Machine-learning estimates, not calculations

| Crystal | Functional | Remark | Work of separation [J/m²] |
|---|---|---|---|
| La2BiO2(101) (I4/mmm)/MoP(10-11) (P-6m2) | ML-estimated r2SCAN+rVV10 | - | 1.69 |
| NbP(001) (I4_1md)/ZrRh3(111) (Pm-3m) | ML-estimated r2SCAN+rVV10 | - | 4.68 |
| Pm-3m MgAg(110) on Fm-3m K2PtCl6(110) | ML-estimated r2SCAN+rVV10 | this method failed a lab check: work of separation | 0.76 |
| CoSi(110) (P2_13)/SrMg(110) (Pm-3m) | ML-estimated r2SCAN+rVV10 | - | 2.26 |
| TaGe2(10-11) (P6_222)/NiSb2(010) (Pnnm) | ML-estimated r2SCAN+rVV10 | - | 1.82 |
| Cmcm NbB(111) on Cmcm CaSO4(001) | ML-estimated r2SCAN+rVV10 | this method failed a lab check: work of separation | 0.82 |
| WC(10-10) (P-6m2)/HgF2(111) (Fm-3m) | ML-estimated r2SCAN+rVV10 | this method failed a lab check: work of separation | 1.28 |
| NbN(10-11) (P-6m2)/MoB2(10-14) (R-3m) | ML-estimated r2SCAN+rVV10 | - | 4.29 |